Properties predicted by machine learning for real and hypothetical materials (not calculations)

formula  space group  case  functional  remark  result
Mn3 Rh4 Ta1  P4/mmm, no. 123  -  ML-r2SCAN  -  shear modulus 93 GPa
Ba4Ca2Sn9S24  C2/m  temperature: 300  ML-r2SCAN  -  mean lattice thermal conductivity with one isotope of each element at 300 K by the Boltzmann equation in r2SCAN 1.6 W/(m K)
In0.0625Ga0.9375Sb/Hg0.625Mg0.375Se0.75Te0.25 on GaSb(001)  -  -  ML-HSE06 + SOC  this method failed a lab check  hole barrier from the first layer into the second 0.9 eV
Cs2Bi3  Immm  -  ML-r2SCAN  -  predicted band gap 0.0 eV